Surrogate-model predictions

At the surrogate hybrid DFT (HSE06) level, the F-Re pair (F_O–Re_La) in rhombohedral LaAlO3 [R-3c] shows a pairing energy (E_F = E_v + E_g/2, positive if bound) of 0.04 eV.

At the surrogate hybrid DFT (HSE06) level, As on O's site next to F on O's site in monoclinic HfO2 [P21/c] shows a pairing energy (As_O[7+] + F_O[+] -> (As_O-F_O)[8+], positive if bound) of -1.29 eV.

According to ML-estimated hybrid DFT (HSE06), In on Ca's site next to W on Ca's site in CaF2 [Fm-3m] (remark: shallow levels aren't counted) has a (+/0) charge transition level above the VBM of 7.21 eV.

According to ML-hybrid DFT (HSE06), a defect pair of Ge-site P and vanadium in an interstitial position in zinc-blende SiGe (atomically ordered alloy) has a pairing energy (P_Ge[+] + vanadium_i[+] -> (P_Ge-vanadium_i)[2+], positive if bound) of -0.19 eV.

At the estimated hybrid DFT (HSE06) level, the B-Be pair (B_Si–Be_Si) in beta-Si3N4 shows a pairing energy (B_Si[-] + Be_Si[-] -> (B_Si-Be_Si)[2-], positive if bound) of -0.1 eV.

According to estimated hybrid DFT (HSE06), a vacancy of O next to interstitial K in wurtzite BeO [P63mc] has a pairing energy (neutral defects, positive if bound) of 3.34 eV.

At the ML-predicted hybrid DFT (HSE06) level, F on O's site next to Li on La's site in hexagonal La2O3 [P-3m1] shows a pairing energy (F_O[-] + Li_La[2-] -> (F_O-Li_La)[3-], positive if bound) of 0.26 eV.

According to estimated hybrid DFT (HSE06), the Se-H pair (Se_O–H_i) in β-Ga2O3 [C2/m] (remark: shallow levels aren't counted) has a (5+/3+) charge transition level above the VBM of 0.47 eV.

At the ML-predicted hybrid DFT (HSE06) level, the Bi-O pair (Bi_C–O_C) in cubic diamond (C) shows a pairing energy (neutral defects, positive if bound) of 5.08 eV.

At the ML-estimated hybrid DFT (HSE06) level, the Cu-Cu pair (Cu_i–Cu_i) in HfZrO4 [Pc] (atomically ordered alloy) shows a pairing energy (Fermi level at the host's own trapped hole's level, positive if bound) of -0.86 eV.

At the ML-predicted hybrid DFT (HSE06) level, the Ag-Co pair (Ag_Si–Co_i) in Si (remark: shallow levels aren't counted) shows a (+/0) charge transition level above the VBM of 0.39 eV.

According to ML-DFT (r2SCAN), interstitial vanadium diffusion in monoclinic ZrO2 (+3 charge state) has a migration barrier of 2.31 eV.

At the ML-estimated hybrid DFT (HSE06) level, interstitial S (S_i) diffusion in InP (+2 charge state) shows a migration barrier of 1.42 eV.

At the estimated hybrid DFT (HSE06) level, the In-Fe pair (In_Al–Fe_i) in θ-Al2O3 shows a pairing energy (neutral defects, positive if bound) of 0.27 eV.

At the ML-estimated DFT (r2SCAN) level, migration of the Zr_Ga–V_Ga pair in GaSb (neutral) shows a migration barrier of 1.88 eV.

At the ML-predicted DFT (r2SCAN) level, Au migration by the interstitial mechanism in GaP [F-43m] (zinc-blende, charge -1) shows a migration barrier of 0.72 eV.

At the ML-predicted hybrid DFT (HSE06) level, Na on In's site next to S on O's site in bixbyite In2O3 [Ia-3] shows a pairing energy (Na_In[2-] + S_O[2+] -> (Na_In-S_O)[0], positive if bound) of 2.36 eV.

At the ML-hybrid DFT (HSE06) level, Cl on Ge's site next to a vacancy of Ge in diamond-cubic Ge [Fd-3m] shows a pairing energy (p-type limit, E_F = E_v, positive if bound) of 2.72 eV.

At the surrogate hybrid DFT (HSE06) level, the complex formed by K incorporated on the Zn sublattice and Li incorporated on the Zn sublattice in wurtzite zinc oxide shows a pairing energy (K_Zn[-] + Li_Zn[-] -> (K_Zn-Li_Zn)[2-], positive if bound) of -0.34 eV.

At the surrogate hybrid DFT (HSE06) level, the K-Mg pair (K_Ga–Mg_Ga) in GaN shows a pairing energy (K_Ga[0] + Mg_Ga[-] -> (K_Ga-Mg_Ga)[-], positive if bound) of 0.42 eV.

According to ML-predicted hybrid DFT (HSE06), C on O's site next to P on Ge's site in alpha-quartz GeO2 [P3121] has a pairing energy (E_F = E_v + E_g/2, positive if bound) of 0.34 eV.

At the ML-hybrid DFT (HSE06) level, the Al-Sc pair (Al_Si–Sc_C) in zinc-blende SiC shows a pairing energy (Al_Si[-] + Sc_C[2+] -> (Al_Si-Sc_C)[+], positive if bound) of 1.6 eV.

At the ML-DFT (r2SCAN) level, interstitial Cl (Cl_i) diffusion in MgO (-1 charge state) shows a migration barrier of 1.44 eV.

According to estimated hybrid DFT (HSE06), Hf on W's site next to interstitial S in 2H-WS2 [P63/mmc] (remark: shallow levels aren't counted) has a (-/2-) charge transition level above the VBM of 0.63 eV.